A fitted model's guesses:

amorphous Si0.46La0.31Al0.23OxNy (N/(N+O) = 0.2) was studied in an ML model of a learned potential, where its mass density equals 4.06 g/cc.
amorphous Si56Ta23Sc21 oxide was studied in an ML model of a learned potential, where its mass density equals 3.70 g/cc.
Within an ML model of a learned potential, amorphous Si0.56La0.23Ta0.21OxNy (N/(N+O) = 0.29) is found to have a mass density of 4.88 g/cc.
Within an ML model of a learned potential, amorphous Sn oxynitride with 20% N is found to have a mass density of 5.05 g/cc.
amorphous SiO2-Al2O3-Y2O3 (21.1 mol% Al2O3 and 15 mol% Y2O3, balance SiO2) was studied in an ML model of a learned potential, where its mass density equals 3.09 g/cc.
amorphous Se45Si26As18S11 was studied in an ML model of a learned potential, where its mass density equals 3.11 g/cc.
amorphous Mg44Si28Sr28 oxide was studied in an ML model of a learned potential, where its mass density equals 3.38 g/cc.
amorphous SiO2-Sc2O3-Ta2O5 (17.5 mol% Sc2O3 and 12.3 mol% Ta2O5, balance SiO2) was studied in an ML model of a learned potential, where its mass density equals 3.62 g/cc.
Within an ML model of a learned potential, amorphous Sc2O3-doped SiO2 (8.1 mol% Sc2O3) is found to have a mass density of 2.33 g/cc.
Within an ML model of a learned potential, amorphous As32Ge9Ga8Se51 is found to have a mass density of 4.39 g/cc.
amorphous Ta2O5-SiO2-Al2O3-Sc2O3 (34.7 mol% SiO2, 12.4 mol% Al2O3 and 9.9 mol% Sc2O3, balance Ta2O5) was studied in an ML model of a learned potential, where its mass density equals 5.22 g/cc.
amorphous Te50As27Se23 was studied in an ML model of a learned potential, where its mass density equals 5.16 g/cc.
amorphous MgO-Al2O3-SiO2-Ta2O5 (18.8 mol% Al2O3, 6.1 mol% SiO2 and 2.4 mol% Ta2O5, balance MgO) was studied in an ML model of a learned potential, where its mass density equals 3.27 g/cc.
amorphous Si0.95Sc0.05OxNy (N/(N+O) = 0.36) was studied in an ML model of a learned potential, where its mass density equals 2.64 g/cc.
amorphous S36Si31As18Sb11Se4 was studied in an ML model of a learned potential, where its mass density equals 2.90 g/cc.
Within an ML model of a learned potential, amorphous Mg41Ta24La20Si15 oxide is found to have a mass density of 5.36 g/cc.
amorphous Y2O3-La2O3-SiO2-Al2O3 (27.2 mol% Y2O3, 23.2 mol% La2O3 and 9.6 mol% Al2O3, balance SiO2) was studied in an ML model of a learned potential, where its mass density equals 4.73 g/cc.
Within an ML model of a learned potential, amorphous S65Ga19As16 is found to have a mass density of 2.97 g/cc.
amorphous Te47As23Al17S13 was studied in an ML model of a learned potential, where its mass density equals 4.73 g/cc.
Within an ML model of a learned potential, amorphous Si54Al46 oxynitride with 20% N is found to have a mass density of 2.67 g/cc.
amorphous Mg0.58Si0.42OxNy (N/(N+O) = 0.2) was studied in an ML model of a learned potential, where its mass density equals 2.79 g/cc.
amorphous As21Ga15S64 was studied in an ML model of a learned potential, where its mass density equals 2.99 g/cc.
amorphous Ta45Y31Si24 oxynitride with 40% N was studied in an ML model of a learned potential, where its mass density equals 6.09 g/cc.
amorphous As43Te26Ge17Si9Se5 was studied in an ML model of a learned potential, where its mass density equals 4.75 g/cc.
amorphous S62Al38 oxynitride with 20% N was studied in an ML model of a learned potential, where its mass density equals 2.98 g/cc.
Within an ML model of a learned potential, amorphous Si52La48 oxynitride with 8% N is found to have a mass density of 4.57 g/cc.
Within an ML model of a learned potential, amorphous Al0.9Sc0.1OxNy (N/(N+O) = 0.4) is found to have a mass density of 3.09 g/cc.
Within an ML model of a learned potential, amorphous Al0.58Si0.31Sr0.11OxNy (N/(N+O) = 0.31) is found to have a mass density of 3.09 g/cc.
Within an ML model of a learned potential, amorphous Al62Sr22Si11Ti5 oxide is found to have a mass density of 3.21 g/cc.
Within an ML model of a learned potential, amorphous Se62Sb32Si6 is found to have a mass density of 4.81 g/cc.
Within an ML model of a learned potential, amorphous Si47Ge30Se18Sb5 is found to have a mass density of 4.13 g/cc.
amorphous Y2O3/La2O3-doped GeO2 (6.8 mol% Y2O3 and 6.2 mol% La2O3) was studied in an ML model of a learned potential, where its mass density equals 4.03 g/cc.